Estimated by a model fitted to DFT

- ScAs (100) [Fm3̄m] covered by Tl (101̄0) [P6₃/mmc]: ML-predicted r2SCAN+rVV10 work of separation 0.76 J/m2